Q: What does ML-r²SCAN with HSE06's shift give for amorphous Ti69Si31 oxynitride with 6% N (remark: a learned potential made the glass; this method failed a lab check)?
A: The predicted optical band gap Eg from the Tauc plot is 3.95 eV.

Q: What does ML-r²SCAN with HSE06's shift give for Al17.4Ta16.1O66.4 glass (remark: a learned potential made the glass; this method failed a lab check)?
A: The predicted optical band gap Eg from the Tauc plot is 4.89 eV.

Task: estimate the ML-r²SCAN with HSE06's shift result for Ti25.1Pb12.4O62.5 glass (remark: a learned potential made the glass; this method failed a lab check).
Answer: predicted optical band gap Eg from the Tauc plot 3.61 eV

Task: estimate the ML-r²SCAN with HSE06's shift result for amorphous Te90Sr10 oxide (remark: a learned potential made the glass; this method failed a lab check).
Answer: predicted optical band gap Eg from the Tauc plot 3.61 eV